A fitted model's guesses for real and hypothetical materials

Task: estimate the ML-r2SCAN+rVV10 result for Ag2CdGeTe2S2 (Fmm2).
Answer: mean electron mass 0.125 m_e

Task: estimate the ML-r2SCAN+U result for H₆PuRbSr (#163).
Answer: mean electron mass 7.2 m_e

Q: What does ML-r2SCAN+rVV10 give for C₁₄H₁₀IN₃O₂ (#2)?
A: The mean electron mass is 6.8 m_e.

Q: What does ML-r2SCAN+rVV10 give for Ag₂Al₃F₇N₆O₂₀ (#2)?
A: The mean electron mass is 13.9 m_e.

Q: What does ML-r2SCAN+rVV10 give for P₂S₆ScTl (#43)?
A: The mean electron mass is 3.4 m_e.

Q: What does ML-r2SCAN+rVV10 give for Ag₂Cl₄RbTl (#23)?
A: The mean electron mass is 0.93 m_e.

Q: What does ML-r2SCAN+rVV10 give for CsGdOSe (#186)?
A: The mean electron mass is 0.61 m_e.

Q: What does ML-r2SCAN+rVV10 give for MoS₄Se₂W₂ (#146)?
A: The mean electron mass is 0.61 m_e.

Task: estimate the ML-r2SCAN+rVV10 result for AsBr₆LiTl₂ (#148).
Answer: mean electron mass 0.62 m_e

Q: What does ML-r2SCAN+rVV10 give for As₂Ga₄SSn (#121)?
A: The mean electron mass is 0.072 m_e.

Q: What does ML-r2SCAN+rVV10 give for BiBr₆Y (#5)?
A: The mean electron mass is 2.12 m_e.

Q: What does ML-DFT (r2SCAN) give for BiCl₈K₅ (#65)?
A: The mean electron mass is 2.27 m_e.

Task: estimate the ML-r2SCAN+rVV10 result for AgBr₆Cs₂Rb₃ (#12).
Answer: mean electron mass 0.42 m_e

Q: What does ML-r2SCAN+U give for NaSr4LiBr2O12 (Fm-3m)?
A: The mean electron mass is 0.54 m_e.

Q: What does ML-DFT (r2SCAN) give for Al₃Ba₄IO₁₈W₂ (#6)?
A: The mean electron mass is 2.28 m_e.

Task: estimate the ML-r2SCAN+rVV10 result for Cl₆Cs₂RbYb (#225).
Answer: mean electron mass 26.3 m_e

Task: estimate the ML-r2SCAN+rVV10 result for Cs₃I₉Sb₂ (#194).
Answer: mean electron mass 0.44 m_e

Q: What does ML-DFT (r2SCAN) give for CsF₆Rb₂Y (#12)?
A: The mean electron mass is 0.55 m_e.

Task: estimate the ML-r2SCAN+rVV10 result for Ba2SiSe4 (P21/m).
Answer: mean electron mass 0.81 m_e

Task: estimate the ML-r2SCAN+rVV10 result for Ce₃K₄PuSe₈ (#166).
Answer: mean electron mass 24.4 m_e

Q: What does ML-r2SCAN+rVV10 give for C₆H₁₀NW₅P (#2)?
A: The mean electron mass is 1.82 m_e.

Q: What does ML-r2SCAN+rVV10 give for C₂H₆ClCuSe (#17)?
A: The mean electron mass is 1.01 m_e.

Task: estimate the ML-r2SCAN+rVV10 result for NdAlTe3 (C2/m).
Answer: mean electron mass 0.48 m_e

Q: What does ML-DFT (r2SCAN) give for C₄Cs₂O₁₄Rb₅Tm₃ (#1)?
A: The mean electron mass is 1.06 m_e.

Q: What does ML-DFT (r2SCAN) give for Bi₂C₃Na₃O₁₂Sc (#14)?
A: The mean electron mass is 1.21 m_e.

Q: What does ML-DFT (r2SCAN) give for Cd₆O₈Pb (#225)?
A: The mean electron mass is 0.168 m_e.

Q: What does ML-DFT (r2SCAN) give for Rb2ScSbSe4 (R-3m)?
A: The mean electron mass is 0.52 m_e.

Task: estimate the ML-r2SCAN+rVV10 result for UTlGa6AgTe3Se9 (C2/c).
Answer: mean electron mass 8.1 m_e

Q: What does ML-DFT (r2SCAN) give for Ca₄O₁₅Sc₂Si₄ (#4)?
A: The mean electron mass is 2.8 m_e.

Q: What does ML-DFT (r2SCAN) give for NaZn3AlW5O20 (P-1)?
A: The mean electron mass is 4.8 m_e.

Q: What does ML-r2SCAN+rVV10 give for AsNa₂Rb (#59)?
A: The mean electron mass is 0.134 m_e.

Q: What does ML-DFT (r2SCAN) give for CH6N8O5 (P3m1)?
A: The mean electron mass is 12.1 m_e.